interface between Ag(001) and LaOCl(001) | ML-r2SCAN+rVV10 with HSE06 band edges | electron barrier 1.44 eV
interface between RuAl(110) and Ca-terminated CaZrO₃(010) | ML-r2SCAN+rVV10 with HSE06 band edges | electron barrier 1.92 eV
interface between Ag(111) and Nb₂O₅(110) | ML-r2SCAN+rVV10 with HSE06 band edges | electron barrier 1.27 eV
interface between NiAl(110) and La₂O₃(0001) | ML-r2SCAN+rVV10 with HSE06 band edges | electron barrier 1.98 eV
interface between Mo(110) and LaInO₃(010) | ML-r2SCAN+rVV10 with HSE06 band edges | electron barrier 1.09 eV
interface between Au(001) and TiO2-terminated SrTiO₃(001) | ML-r2SCAN+rVV10 with HSE06 band edges | electron barrier 0.68 eV
Au(001) on CaO(001) (rock salt structure) | ML-r2SCAN+rVV10 with HSE06 band edges | electron barrier 3.43 eV
interface between Tl(0001) and SrO-terminated SrTiO₃(001) | ML-r2SCAN+rVV10 with HSE06 band edges | electron barrier 1.08 eV
interface between CuAu(101) and CaTiO₃(001) | ML-r2SCAN+rVV10 with HSE06 band edges | electron barrier 0.49 eV
Ni(111) on BaWO4(101) (scheelite structure) | ML-r2SCAN+rVV10 with HSE06 band edges | electron barrier 2.50 eV
interface between Ni(001) and Li₃PO₄(010) | ML-r2SCAN+rVV10 with HSE06 band edges | electron barrier 4.11 eV
interface between Al₃Sc(111) and polar orthorhombic hafnia-type HfO₂(110) | ML-r2SCAN+rVV10 with HSE06 band edges | electron barrier 1.97 eV